Predictions of a model fitted to DFT for real and hypothetical materials:

ML-r²SCAN+rVV10 with HSE06 band edges run on YPO4 (100)/Cd (0001) interface finished: electron Schottky barrier = 3.2 eV
ML-HSE run on SrLaMgTaO6 in Pc, W-on-Ta substitution (W_Ta) (remark: further charges may be stable) finished: transition level ε(+/0) measured from the VBM = 3.9 eV